Calculated results with some random noise added

## zinc-blende GaAs [F-43m], As on Ga's site next to As on Ga's site
approximate HSE06 results
remark: the host may rearrange around As_Ga–As_Ga(0)
defect-pair binding energy for As_Ga(0) + As_Ga(0) → As_Ga–As_Ga(0): 0.21 eV

## rock-salt MgO, nearest-neighbor pair of Ti on the Mg site and B substituting for Mg
approximate HSE06 results
remark: B_Mg–Ti_Mg can rearrange into a lower defect
binding energy at E_F = mid-gap: 0.03 eV

## zinc-blende CdTe [F-43m], Cl on Te's site next to interstitial H
approximate HSE06 results
energy gain upon Cl_Te(+1) + H_i(+1) → Cl_Te–H_i(+2): -0.48 eV

## wurtzite AlN [P63mc], Ca at an Al site next to substitutional Sc on the Al sublattice
approximate HSE06 results
binding energy (positive if they attract) (Fermi level at the valence band's top): 0.21 eV

## α-Al2O3, Mg on Al's site next to Y on Al's site
approximate HSE06 results
energy lowering upon pairing, Mg_Al(0) + Y_Al(0) → Mg_Al–Y_Al(0): -0.02 eV

## m-ZrO2, complex of substitutional Al on the Zr sublattice and a La atom occupying a Zr site
approximate HSE06 results
remark: the host may rearrange around Al_Zr–La_Zr(0)
neutral binding energy: 2.33 eV

## monoclinic HfO2, La on Hf's site next to N on O's site
approximate HSE06 results
binding energy (Fermi level at mid-gap): -0.45 eV

## alpha-quartz SiO2 [P3221], C_O-Sn_Si pair
approximate HSE06 results
binding energy of the neutral pair: 0.44 eV

## α-GaN, Mn substituting for Ga adjacent to the Mg_Ga substitutional defect
approximate HSE06 results
energy lowering upon pairing, Mg_Ga(-1) + Mn_Ga(+1) → Mg_Ga–Mn_Ga(0): 0.65 eV

## diamond-cubic Ge, In replacing a Ge atom next to a Sn atom occupying a Ge site
approximate HSE06 results
pair binding energy for a Fermi level at the valence band's top: 0.07 eV

## zinc-blende BN, C-on-N substitution and the C-on-N substitution on neighbouring sites
approximate HSE06 results
binding energy of the pair in charge state -1: 0.23 eV

## β-Ga2O3 [C2/m], 1NN complex of Si substituting for Ga with Ti substituting for Ga
approximate HSE06 results
binding energy with pair and constituents neutral: 0.04 eV

## HfZrO4 [Pc], La_Zr-Ti_Hf pair, an ordered alloy
approximate HSE06 results
binding energy of the complex formed via La_Zr(-1) + Ti_Hf(0) → La_Zr–Ti_Hf(-1): 0.13 eV

## bulk 2H-MoS2, Ta_Mo substitution beside F on the S site
approximate HSE06 results
binding energy of the pair in charge state -1: 0.29 eV

## diamond cubic Si, Ge_Si-C_i pair
approximate HSE06 results
energy lowering upon pairing, Ge_Si(0) + C_i(+1) → Ge_Si–C_i(+1): -0.18 eV

## tetragonal SrTiO3 [I4/mcm], Nb on Ti's site next to a vacancy of Sr
approximate HSE06 results
remark: sensitive to the host's soft mode; the perfect host can distort, which the reference lacks; the host may rearrange around v_Sr(0)
binding energy in the neutral charge state: 2.33 eV

## crystalline InGaZnO4, with Ga and Zn ordered in rows, extra H atom between lattice sites with an extra F atom between lattice sites as its nearest neighbour
approximate HSE06 results
remark: F_i can rearrange into a lower defect
fixed-charge binding energy (q = +1): 0.07 eV

## rutile SnO2 [P42/mnm], Al_Sn-V_O pair
approximate HSE06 results
neutral complex dissociation energy: 2.94 eV

## hafnon (HfSiO4), Al-on-Si substitution and Ti occupying one Hf site side by side
approximate HSE06 results
defect-pair binding energy for Al_Si(-1) + Ti_Hf(-2) → Al_Si–Ti_Hf(-3): -0.72 eV

## wurtzite ZnO, nearest-neighbor pair of a H_i interstitial and indium on the zinc site
approximate HSE06 results
binding energy with the Fermi level at the valence band's top: -0.75 eV

## zinc-blende InP [F-43m], Mg-on-In substitution next to a single P atom replacing In
approximate HSE06 results
binding energy with the Fermi level at the valence band's top: 0.65 eV

## β-Si3N4, Ge on Si's site next to Mg on Si's site
approximate HSE06 results
remark: the host may rearrange around Ge_Si–Mg_Si(+1)
energy released by the reaction Ge_Si(0) + Mg_Si(0) + h⁺ → Ge_Si–Mg_Si(+1): -0.26 eV

## bixbyite Y2O3, substitutional N on the O site with the Hf-on-Y substitution as its nearest neighbour
approximate HSE06 results
stabilization energy of the pair in Hf_Y(0) + N_O(-1) → Hf_Y–N_O(-1): 0.4 eV

## rhombohedral LaAlO3, V_La defect and Ca substituting for La side by side
approximate HSE06 results
remark: the host may rearrange around Ca_La–v_La(+1); a lower state of Ca_La–v_La(+1) may be missing
binding energy of the complex formed via Ca_La(0) + v_La(+1) → Ca_La–v_La(+1): 1.37 eV